{"compound": "La8Si5Bi", "space_group": "#82", "method": "ML-r2SCAN", "bulk modulus [GPa]": 53}